Estimates for ideal, clean interfaces

Calculations on R-3 CaMgC2O6(10-14) on R-3c ScBO3(10-14) with estimated r²SCAN+rVV10 yield a work of separation W_sep of 1.7 J/m^2. Calculations on a CuAu(101) coating on BeAl₂O₄(100) with estimated r²SCAN+rVV10 (remark: this method failed a lab check: a work of adhesion's change between two substrates) yield a work of separation W_sep of 1.3 J/m^2. With estimated r²SCAN+rVV10, we obtain for the LuMg(100)/TiIr₃(110) interface a work of separation W_sep of 5.6 J/m^2. Calculations on Pm-3m ScAl3(100) on Fm-3m ZrO2(110) with estimated r²SCAN+rVV10 (remark: this method failed a lab check: work of separation) yield a work of separation W_sep of 1.4 J/m^2. With estimated r²SCAN+rVV10, we obtain for the InN(0001)A/Sb₂TeSe₂(0001) interface a work of separation W_sep of 0.8 J/m^2. Calculations on Fd-3m LaNi2(111) on Pm-3m YAg(110) with estimated r²SCAN+rVV10 yield a work of separation W_sep of 2 J/m^2. With estimated r²SCAN+rVV10, we obtain for the LuIr₂(111)/Sr₃P₂O₈(0001) interface (remark: this method failed a lab check: work of separation) a work of separation W_sep of 1.9 J/m^2. With estimated r²SCAN+rVV10, we obtain for the NiSi₂(111)/TmAu(110) interface a work of separation W_sep of 2.6 J/m^2. Calculations on the TiB₂(101̄2)/LaMg(110) interface with estimated r²SCAN+rVV10 yield a work of separation W_sep of 3.1 J/m^2. Calculations on the CaMg₂Sb₂(0001)/Cu₂S(101) interface with estimated r²SCAN+rVV10 yield a work of separation W_sep of 0.7 J/m^2. With estimated r²SCAN+rVV10, we obtain for the tetragonal MoO₂(100)/V₃S(101) interface a work of separation W_sep of 3.2 J/m^2. With estimated r²SCAN+rVV10, we obtain for the ScB₂(101̄1)/cubic ZnS(110) interface (remark: this method failed a lab check: work of separation) a work of separation W_sep of 1.4 J/m^2.